Rough figures, taken from calculations and perturbed at random.

Turning to a complex of substitutional B on the Ga site and a Ga-site vacancy in GaN (remark: B_Ga–v_Ga(+2) can rearrange into a lower defect; the host may rearrange around B_Ga–v_Ga(+2); B_Ga–v_Ga can rearrange into a lower defect), the approximate DFT (r2SCAN) ε(2+/+) − E_v amounts to about -0.88 eV.
For a complex of substitutional F on the O site and a N antisite on the O site in sinoite (Si2N2O), approximate DFT (r2SCAN) gives the ε(+/0) − E_v as 0.79 eV.
Approximate hybrid DFT (HSE06) predicts the ε(+/0) − E_v for a complex of substitutional Y on the Al site and an O-site vacancy in sapphire (Al2O3) to be 4.74 eV.
The approximate DFT (r2SCAN) number for the ε(4+/2+) − E_v of a vacancy of O next to a vacancy of O in HfSiO4 (I41/amd) is about 2.4 eV.
The approximate hybrid DFT (HSE06) prediction for the ε(+/0) − E_v of Mn in an interstitial position in Si is about 0.9 eV.
Applied to a complex of Sb at a substitutional site and N in an interstitial position in Si, approximate hybrid DFT (HSE06) gives the ε(+/0) − E_v as 0.5 eV.
The value we adopt for the approximate hybrid DFT (HSE06) ε(2+/+) − E_v of a complex of substitutional C on the O site and substitutional N on the O site in m-ZrO2 (remark: a level of C_O–N_O may be missing) is about 3.4 eV.
Result for Ca on Hf's site next to La on Hf's site in monoclinic HfO2 (P21/c) (remark: the host may rearrange around Ca_Hf–La_Hf(0); the host may rearrange around Ca_Hf–La_Hf(-1)), approximate PBE0 level, ε(0/-) − E_v: about 0.93 eV.
Property: ε(4+/0) − E_v; system: C on N's site next to Mg on Al's site in wurtzite AlN (P63mc) (remark: C_N–Mg_Al(+4) can rearrange into a lower defect; C_N–Mg_Al(+4) may not be converged); approximate DFT (r2SCAN) value: about 0.21 eV.
For the ε(+/0) − E_v for a complex of substitutional Al on the Ga site and a Ga-site vacancy in GaN, the approximate DFT (r2SCAN) value is -0.1 eV.
Result for a complex of substitutional Al on the Si site and substitutional F on the O site in hafnon (HfSiO4) (remark: Al_Si–F_O(-2) has rearranged away from the named sites; the host may rearrange around Al_Si–F_O(-2)), approximate DFT (r2SCAN) level, ε(0/2-) − E_v: 5.23 eV.
